| formula | symmetry | theory | long-wavelength Δn |
|---|---|---|---|
| Er2Se2(CN2) | P-3m1 | ML-r2SCAN shifted to the HSE06 gap | 0.4 |
| Br7 Ga1 Se1 | Pc | ML-r2SCAN+rVV10 shifted to the HSE06 gap | 0.09 |
| RbSnHgSe3 | C2/c | ML-r2SCAN+rVV10 shifted to the HSE06 gap | 0.27 |
| calcium indium oxide | Cm | ML-r2SCAN shifted to the HSE06 gap | 0.03 |
| Hf1 K2 S2 Te1 | Cmcm | ML-r2SCAN+rVV10 shifted to the HSE06 gap | 0.23 |
| Ag1 In1 S5 Zn3 | P1 | ML-r2SCAN shifted to the HSE06 gap | 0.019 |
| Na2GeP2 | Ibam | ML-r2SCAN shifted to the HSE06 gap | 0.4 |
| SrP2F8 | C2/m | ML-r2SCAN+rVV10 shifted to the HSE06 gap | 0.11 |
| barium digermanate | C2/c | ML-r2SCAN shifted to the HSE06 gap | 0.03 |
| SrAgF5 | P-1 | ML-r2SCAN shifted to the HSE06 gap | 0.3 |
| Ca2 Nb2 O8 Sr1 | Ima2 | ML-r2SCAN+U shifted to the HSE06 gap | 0.04 |
| LiPdAuF6 | P42nm | ML-r2SCAN shifted to the HSE06 gap | 0.10 |
| C21H15NO2 | P-1 | ML-r2SCAN+rVV10 shifted to the HSE06 gap | 0.5 |
| Mn1 O17 Rb2 S4 Zr2 | P63 | ML-r2SCAN+U shifted to the HSE06 gap | 0.009 |
| K2 Np1 O5 Rb1 | P-1 | ML-r2SCAN shifted to the HSE06 gap+SOC | 0.03 |
| Br2 Ca1 Ce1 Gd1 O6 Sr1 | P-1 | ML-r2SCAN+rVV10 shifted to the HSE06 gap | 0.13 |